# Machine-learning estimates for known or invented materials (not first-principles results)

1. hexagonal Sc₂Zr₃Sb₃ (space group P6₃/mcm, #193): ML-r2SCAN meta-GGA (remark: probably metallic, and in good metals electrons carry most of the heat) theoretical minimum κ_L 0.701 W m-1 K-1
2. Ca5PdZn4 (space group P4/mmm): ML-r2SCAN meta-GGA (remark: probably metallic, and in good metals electrons carry most of the heat) theoretical minimum κ_L 0.603 W m-1 K-1
3. tetragonal SrAg₆Ge₂ (space group P4/mmm, #123): ML-r2SCAN meta-GGA (remark: probably metallic, and in good metals electrons carry most of the heat) theoretical minimum κ_L 0.569 W m-1 K-1
4. Y2Nb8P (space group Amm2): ML-r2SCAN meta-GGA (remark: probably metallic, and in good metals electrons carry most of the heat) theoretical minimum κ_L 0.744 W m-1 K-1
5. hexagonal Dy₂Pd₁₂As₇ (space group P6̄, #174): ML-r2SCAN meta-GGA (remark: probably metallic, and in good metals electrons carry most of the heat) theoretical minimum κ_L 0.666 W m-1 K-1
6. orthorhombic YHf₂IrAl₃Ge₂ (space group Amm2, #38): ML-r2SCAN meta-GGA (remark: probably metallic, and in good metals electrons carry most of the heat) theoretical minimum κ_L 0.87 W m-1 K-1
7. orthorhombic Pt₆Se₁₁S₄ (space group P2₁2₁2, #18): ML-r2SCAN+rVV10 theoretical minimum κ_L 0.528 W m-1 K-1
8. cubic ZnFe₂Ru (space group F4̄3m, #216): ML-r2SCAN meta-GGA (remark: probably metallic, and in good metals electrons carry most of the heat) theoretical minimum κ_L 1.01 W m-1 K-1
9. CsCl-type SmZn: ML-r2SCAN meta-GGA (remark: probably metallic, and in good metals electrons carry most of the heat) theoretical minimum κ_L 0.506 W m-1 K-1
10. hexagonal Y₁₀Mg₂Zn₂Ir₉ (space group P6̄m2, #187): ML-r2SCAN meta-GGA (remark: probably metallic, and in good metals electrons carry most of the heat) theoretical minimum κ_L 0.606 W m-1 K-1
11. monoclinic Mo₄W₃ (space group Cm, #8): ML-r2SCAN meta-GGA (remark: probably metallic, and in good metals electrons carry most of the heat) theoretical minimum κ_L 1.08 W m-1 K-1
12. rhombohedral Ba₂Sr₂Ca₆HfCu₈ (space group R3m, #160): ML-r2SCAN meta-GGA (remark: probably metallic, and in good metals electrons carry most of the heat) theoretical minimum κ_L 0.362 W m-1 K-1
13. tetragonal Ba₂RhCuCa (space group P4/mmm, #123): ML-r2SCAN+rVV10 (remark: probably metallic, and in good metals electrons carry most of the heat) theoretical minimum κ_L 0.324 W m-1 K-1
14. orthorhombic La₃Ni₂Si₃ (space group Cmcm, #63): ML-r2SCAN meta-GGA (remark: probably metallic, and in good metals electrons carry most of the heat) theoretical minimum κ_L 0.682 W m-1 K-1
15. monoclinic Sn₆PdS₅ (space group C2/m, #12): ML-r2SCAN+rVV10 (remark: probably metallic, and in good metals electrons carry most of the heat) theoretical minimum κ_L 0.548 W m-1 K-1
16. Gd2MgO4 (space group Cmce): ML-r2SCAN meta-GGA theoretical minimum κ_L 1.24 W m-1 K-1